Ir3O5 (space group C2/c), (001) surface
functional: ML-r2SCAN
surface energy: 1.42 J/m²

bilayer YTe2Se
functional: ML-r2SCAN+rVV10
remark: this method failed a lab check
work of separation: 0.387 J/m²

GdCsSiS<sub>4</sub> (space group P2<sub>1</sub>2<sub>1</sub>2<sub>1</sub>, No. 19)
functional: ML-r2SCAN
shear modulus: 13.7 GPa

two-layer TaNi<sub>2</sub>Se<sub>3</sub> slab
functional: ML-r2SCAN+rVV10
remark: this method failed a lab check
work of separation: 0.343 J/m²

TbLaTeSF<sub>2</sub> (space group P2<sub>1</sub>, No. 4), Va<sub>Te</sub>, defect formation energy minimized over growth conditions
functional: ML-r2SCAN with HSE06 band edges
remark: further charges may be stable
formation energy with Fermi level in mid gap: 0.44 eV

(10-1) Ni<sub>8</sub>Ga<sub>4</sub>Mn<sub>2</sub>Na<sub>3</sub>S<sub>13</sub>F<sub>9</sub> surface (space group P2<sub>1</sub>, No. 4), from the bulk band edges
functional: ML-HSE06
ionization potential: 6.07 eV

amorphous Ge<sub>0.42</sub>Se<sub>0.39</sub>As<sub>0.12</sub>S<sub>0.07</sub>
functional: ML-r2SCAN+D3
remark: a learned potential made the glass
formation energy: -0.09 eV/atom

Ti8GeC4 (space group I4/m), (310) surface
functional: ML-r2SCAN
surface energy: 2.22 J/m²

YLa<sub>3</sub>O<sub>6</sub> (space group R-3, No. 148), F<sub>O</sub>, defect formation energy minimized over growth conditions
functional: ML-r2SCAN with HSE06 band edges
remark: further charges may be stable
formation energy with Fermi level in mid gap: -1.30 eV

Zn<sub>3</sub>Mg (space group P6<sub>3</sub>/mmc, No. 194), neutral Va<sub>Zn</sub>, Zn-rich conditions
functional: ML-r2SCAN
defect formation energy: 0.24 eV

Ca3Y2Ga2GeAsPt8 (space group P4mm)
functional: ML-r2SCAN
energy of formation: -1.04 eV per atom

(010) WLuLaB<sub>6</sub> surface (space group Pbam, No. 55)
functional: ML-r2SCAN
work function: 3.41 eV